Crystal & Symmetry & Method & Remark & Result \\
\hline
Ca$_{3}$Mn/a-ZrO$_{2}$ & - & ML-r2SCAN & a learned potential made the glass & unrelaxed work of adhesion 3.4 J/m² \\
Zn$_{0.59}$In$_{0.33}$Si$_{0.04}$Ga$_{0.04}$O$_{x}$ glass & - & ML-r²SCAN+rVV10 & a learned potential made the glass & energy of formation ΔE$_{f}$ -1.7 eV atom⁻¹ \\
amorphous Y0.8Be0.2O1.4 on GaN & - & ML-r²SCAN with hybrid band edges & a learned potential made the glass; this method failed a lab check & E$_{c}$(Y$_{0.8}$Be$_{0.2}$O$_{1.4}$) - E$_{c}$(GaN) 1.6 eV \\
Sc3PbC & Immm & ML-PBEsol & - & bulk resistivity at room temperature 36 μΩ·cm \\
Al$_{0.56}$Ge$_{0.33}$Y$_{0.07}$Sr$_{0.04}$O$_{x}$ glass & - & ML-r2SCAN & a learned potential made the glass & per-atom formation energy -2.8 eV atom⁻¹ \\
LaRu3N2 & P6/mmm & ML-r2SCAN & - & bulk resistivity at room temperature 46 μΩ·cm \\
tetragonal MgYON & P4/mmm & ML-r2SCAN & - & shear modulus G 120 GPa \\
triclinic Bi$_{2}$ZnAlO$_{6}$ & P1 & ML-r²SCAN+U & - & electron effective mass m* 1.5 mₑ \\
monoclinic Cu$_{11}$Mg$_{4}$O$_{15}$ & Pm & ML-r²SCANh & - & clamped-ion dielectric permittivity ε(∞) 5.1 \\
rhombohedral RbTlSe$_{2}$ & R-3m & ML-r²SCAN+rVV10 & - & K$_{0}$ 36 GPa \\
KLaF4 & Pnma & ML-r²SCAN+rVV10 & - & ΔE$_{f}$ -3.9 eV atom⁻¹ \\
tetragonal Mg$_{18}$GeS$_{20}$ & P-42m & ML-HSE06 & - & predicted band gap 2.3 eV \\